Machine-learning estimates.

AuZr/amorphous HfO2 interface by ML-r²SCAN (remark: a learned potential made the glass) => work per unit area to separate the interface without relaxation 3.0 J/m²
Rh3Pd/amorphous SiO2 interface by ML-r²SCAN (remark: a learned potential made the glass) => work per unit area to separate the interface without relaxation 0.5 J/m²